Estimates, from a fitted model

For each compound: ML-estimated formation energy [eV/atom]; ML-estimated incompressibility [GPa]; ML-estimated shear modulus [GPa]; ML-estimated point of fusion [kelvins]; ML-estimated highest phonon frequency [cm⁻¹]
Na3AlAs2 is -0.63 29.3 15 1100 370
HfAl0.57Zn2.43 is -0.35 108 63 1400 287
Hf3P is -0.90 145 71 2300 371
Au3In2 [R-3m] is -0.19 91 22 780 164
KSnF5 [C2/c] is -2.85 24.8 16 890 637
GdFe is -0.05 60 31 1300 199
KNa2BrO is -1.66 28.7 18 980 335
Na2I2O4 is -1.03 30.1 14 750 696